Neural-network predictions for known or invented materials (not first-principles results):

Q: What does ML-r2SCAN+U give for FePtSbS₆ (P3̄1c, trigonal) (remark: without LO-TO splitting)?
A: The top zone-centre optical mode is 358 cm-1.

Task: estimate the ML-r2SCAN+rVV10 result for Fd-3m YNi2(100) on I4/mmm Ca4Sb2O(001) (remark: this method failed a lab check).
Answer: work of separation W_sep 1.51 J m-2

Task: estimate the ML-HSE06 on a learned potential's paths result for calcium vacancy diffusion in Ca₄Hf₃MgZrGa₄O₁₉ (P2/c, monoclinic) (ion charge: 1, path: the easiest).
Answer: E_mig 1.82 eV

Q: What does ML-r2SCAN+rVV10 give for amorphous W₁₂Ge₃Sb₈₅ (remark: a learned potential made the glass)?
A: The density (d) is 6.79 g/cm^3.